According to ML-r²SCANh, AcGeIrO6 [P-31c] has a predicted band gap of 1.12 eV.